Predictions of a model fitted to DFT for possibly hypothetical materials (not simulated directly).

Crystal	Space group	System	Method	Remark	Result
Zr₀.₉Dy₀.₁O₁.₉₅ on top of 4H-SiC	-	-	ML-r²SCAN with hybrid band edges	a learned potential made the glass; this method failed a lab check; 4f levels left out	electron injection barrier 0.28 eV
VCoSi₈Os₃Pd	No. 139	-	ML-DFT (PBEsol)	-	electrical resistivity at 300 K 22.3 micro-ohm cm
LaCrRuO₆	No. 87	-	ML-HSE06 hybrid DFT	-	predicted band gap Eg 1.75 eV
Cs₂NiAl₄Si₂	No. 164	-	ML-r2SCAN meta-GGA	-	bulk modulus 30.5 GPa
Rb₁₀Gd₄Sc₃Al₃O₂₀	No. 13	(111̄)-oriented surface	ML-r²SCAN+rVV10	-	valence band maximum below the vacuum level 3.41 eV
La₂AuZn₂	No. 12	-	ML-r2SCAN meta-GGA	-	shear modulus of elasticity 14.4 GPa
SrBe8Cd7Si16As32	I-4	(100) surface	ML-r2SCAN meta-GGA	-	surface energy 0.75 J m⁻²
Hf–Ta–Ca–O–N glass (22.9 at.% Hf, 10 at.% Ta, 1.7 at.% Ca, 51 at.% O and 14.4 at.% N)	-	-	ML-r²SCAN+rVV10	a learned potential made the glass	mass density (ρ) 9.18 g cm⁻³
Co₅N	No. 87	-	ML-r2SCAN meta-GGA	-	shear modulus of elasticity 85 GPa
SrO₂(001)/HfW₂(100) interface	-	-	ML-r²SCAN+rVV10	this method failed a lab check	work of separation (WoS) 6.47 J m⁻²
RaZrS₃	No. 194	(0001)-oriented surface	ML-r²SCAN+rVV10	-	surface energy 0.51 J m⁻²
TaSeS glass (atomic ratio Ta:Se:S = 20:69:11)	-	-	ML-r²SCAN+rVV10	a learned potential made the glass	mass density (ρ) 5.43 g cm⁻³
CsKNpRuO₇	No. 11	-	ML-r2SCAN meta-GGA	without LO-TO splitting	maximum zone-center phonon frequency (no LO-TO splitting) 843 cm^-1
fcc indium	-	dilute Mo impurity	ML-r2SCAN meta-GGA	-	solution energy relative to the elemental solute 2.06 eV
thallium chlorate	No. 160	(112̄0)-oriented surface	ML-r2SCAN meta-GGA	-	surface energy 0.17 J m⁻²
Sc16Se3S21	R-3m	(0001) surface	ML-r²SCAN+rVV10	-	valence band maximum below the vacuum level 6.90 eV